Approximate values: calculated results with some random noise added.

The approximate HSE06 + SOC conduction band offset ΔEc (positive if lower in Al0.375Ga0.625As) for the Al0.375Ga0.625As/Al0.25Ga0.75As heterojunction grown on GaAs(110) is about -0.2 eV.
Here the binding energy for neutral pair from neutral constituents (positive means attraction) for the (v_{O} + v_{O}) complex in hexagonal La2O3 is given by approximate HSE as -0.54 eV.
If you need the binding energy for EF at the CBM (positive means attraction) for the (F_{O} + Ge_{Y}) complex in cubic Y2O3 (remark: some electrons of F_O–Ge_Y(-4) may be the host's own; the host may rearrange around F_O–Ge_Y(-4); some electrons of Ge_Y(-3) may be the host's own), approximate HSE gives 0.62 eV.
Approximate r²SCAN+rVV10 with HSE06 band edges | a film of cubic CaSe (100) on layered antiperovskite Na4OI2 (001) | conduction band offset ΔEc (positive if lower in Na4OI2) | -0.09 eV
The approximate HSE prediction for the binding energy for EF at midgap (positive means attraction) of P on Ge's site next to interstitial F in diamond-cubic Ge (Fd-3m) is about 0.7 eV.
When the (Si_{Hf} + Ta_{Hf}) complex in polar orthorhombic HfO2 (Pca21, orthorhombic) is treated with approximate r²SCAN, the binding energy for Si_{Hf} (q = -2) + Ta_{Hf} (q = 0) → (Si_{Hf}-Ta_{Hf}) (q = -2) (positive means attraction) is 0.06 eV.
System: tungsten-vacancy-assisted migration of tungsten-site aluminum in bcc W (Im-3m, cubic); functional: approximate r²SCAN; 3D migration barrier: 2.3 eV.
As for La on Zr's site next to Sc on Hf's site in HfZrO4 (Pc, an ordered alloy), the (-2/0) charge transition level above the VBM with approximate r²SCAN comes out at about -0.09 eV.
When tetragonal TiH2 (112) covered by cubic SrPd2 (110) is treated with approximate r²SCAN+rVV10, the interfacial work of separation is 2.11 J/m2.
The donor ionization energy (0/+1) that approximate HSE assigns to the (Mg_{Hf} + Ti_{Hf}) complex in ferroelectric orthorhombic HfO2 (remark: the host may rearrange around Mg_Hf–Ti_Hf(+1); a lower state of Mg_Hf–Ti_Hf(+1) may be missing; the host may rearrange around Mg_Hf–Ti_Hf(0)) is about 5.5 eV.
The value we adopt for the approximate r²SCAN (VASP, unrelaxed, k points: 2) segregation energy ΔE_seg vs. bulk of the P-for-Si substitution in layer 1 of a-Ni0.50Si0.50/Si interface sample 2 (site 3, NN: 2 Ni + 2 Si) is about -0.60 eV.
Q: What is the approximate r²SCAN impurity energy at the interface relative to the Ge interior for aluminum replacing germanium or silicon at the interface between the Ge layer and the Si0.25Ge0.75(001) substrate (areal density 1.59 × 10¹⁴ cm⁻²) (remark: the alloy is an ordered stand-in)? A: about 0.04 eV.
The table lists the approximate r²SCAN+rVV10 interfacial work of separation for NaCl-type ErAs (100) covered by rutile RuO2 (110) as about 1.95 J/m2.
Question: For the (Si_{Ge} + Si_{Ge}) complex in rutile GeO2 (P42/mnm, tetragonal), what is the binding energy for Si_{Ge} (q = 0) + Si_{Ge} (q = 0) → (Si_{Ge}-Si_{Ge}) (q = 0) (positive means attraction) in approximate HSE? Answer: about -0.04 eV.
With approximate HSE06 + SOC, the electron Schottky barrier shift ΔφBn for the Ge-site As impurity in the a-Ti0.62(Si,Ge)0.38 contact layer on Si0.5Ge0.5 (sample 1, site 7, coordination shell: 8 Ti, 1 Si) is about 0.11 eV.
In the case of the (Y_{Hf} + H_{i}) complex in monoclinic HfO2 (P21/c, monoclinic), the metastable (-1/0) charge transition level below the CBM from approximate HSE is about -0.01 eV.
The (+3/+4) charge transition level above the VBM for the (F_{O} + N_{O}) complex in c-In2O3, according to approximate HSE, is about 1.20 eV.
Applied to Hf migration by the interstitial mechanism in C (Fd-3m, diamond-cubic, charge 0), approximate r²SCAN gives the 3D migration barrier as 3.10 eV.
